compound	symmetry	functional	energy separation to the next conduction band [eV]
Na3P2AuO7F	P-1, #2	ML-r2SCAN	2.86
C19H13IO2	P21, #4	ML-r2SCAN+rVV10	0.00
CuMgOF2	P1, #1	ML-r2SCAN	0.63
Pb6Al10S21 (lead aluminum sulfide)	C2/m, #12	ML-r2SCAN	0.05
La2SiO4(ZrO3)	P-1, #2	ML-r2SCAN	0.05
K4TcO5 (potassium technetium oxide)	I4, #79	ML-r2SCAN	0.17
Ba-Sr-Bi compound BaSr2Bi2	P-3m1, #164	ML-r2SCAN+rVV10	0.78
BaCaZr8(PSe4)12	P-1, #2	ML-r2SCAN	0.01
AgIBr6	C2/m	ML-r2SCAN+rVV10	0.43
AuRu11O48	P1	ML-r2SCAN+rVV10	0.11
Ge16H26Cl2N4O4Pt	P-1, #2	ML-r2SCAN+rVV10	0.18
ZrOSe	P4/nmm, #129	ML-r2SCAN	0.17